Estimates, from a fitted model

Columns: ML-estimated ΔH_f [eV/atom]; ML-estimated volume per atom V₀ [Å³/atom]; ML-estimated highest phonon frequency [cm⁻¹]
HN3 | 0.43 10.90 3565
CoGePt2 | -0.33 13.85 225
As4 Cu6 Se9 | -0.18 21.6 254
Er1 Ge2 Mn2 | -0.53 17.18 280
Au1 Ir6 | 0.10 14.49 206
Br2 O5 | 0.03 15.94 895
Mg0.3Al2Pt0.7 | -0.67 16.33 378
elpasolite Cs2NaLaI6 | -1.73 47.3 152
Ga2 Mn3 O12 Si3 | -2.65 10.16 1000
N5 Rh1 Sr5 | -0.80 19.75 827
O12 Tm6 W1 | -3.63 13.11 797
Ba1 Li1 O2 | -2.30 14.73 665
N7 Sm2 Sn2 | -0.52 12.70 879
Ce0.38Sm0.62O1.75 | -3.77 14.46 598
NaErF4 | -4.00 12.63 434
Ge2 Mg1 | -0.12 21.4 268
Bi3 Eu1 | -0.58 31.1 109
K1 N1 Sr1 | -0.34 23.8 367
Ni1 Pr1 Sn4 | -0.51 23.2 199
Sb3ZnBiS7 | -0.39 23.8 351
TeCl2 | -0.51 29.7 314
Co59 Ir41 | 0.02 12.45 240
Nd2 Pt17 | -0.37 16.64 204
Cu1 Mg1 | -0.10 15.51 256
B12 Eu1 | -0.32 8.34 1182
Al1 Nd1 S3 | -1.88 20.3 445
Cr1 S1 Tb4 | -0.70 25.0 272
Cs3 F6 La1 | -3.49 24.9 372
H8 Sc3 | -0.55 7.93 1499
Mo1.7Pt2.3 | -0.29 15.07 231
SmZrCl7 | -2.31 28.1 349
Al12 Ta1 | -0.13 17.03 353